Machine-learning estimates, not calculations

Calculations on a film of Cu3Al(021) on VB2(10-11) with surrogate r2SCAN+rVV10 yield a work of separation of 2.95 J/m^2.
With surrogate r2SCAN+rVV10, we obtain for P63/mmc InGaO3(0001) on F-43m TiCoSb(110) a work of separation of 2.2 J/m^2.
Calculations on a film of HgIn(11-20) on MgAu(100) with surrogate r2SCAN+rVV10 yield a work of separation of 1.63 J/m^2.
Calculations on a film of YScO3(100) on trigonal Si3N4(10-10) with surrogate r2SCAN+rVV10 yield a work of separation of 3.11 J/m^2.
With surrogate r2SCAN+rVV10, we obtain for a film of Cs2ZrCl6(100) on TlAlF4(001) a work of separation of 0.18 J/m^2.
With surrogate r2SCAN+rVV10, we obtain for I4/mmm OsAl2(001) on Pca21 ZrO2(100) a work of separation of 2 J/m^2.
Calculations on a film of NiB(010) on Sr3BiN(100) with surrogate r2SCAN+rVV10 (remark: this method failed a lab check: work of separation) yield a work of separation of 1.13 J/m^2.
Calculations on Fd-3m Si(110) on Pnma ThSe2(100) with surrogate r2SCAN+rVV10 yield a work of separation of 1.06 J/m^2.